Estimated by a model fitted to DFT

Nb5N6(0001) (P63/mcm) deposited on Mg(10-10) (P63/mmc) | ML-r2SCAN+rVV10 | work of separation: 1.9 J/m2
V2GaC(10-10) (P63/mmc) deposited on Ru2Si(010) (Pnma) | ML-r2SCAN+rVV10 | work of separation: 2.7 J/m2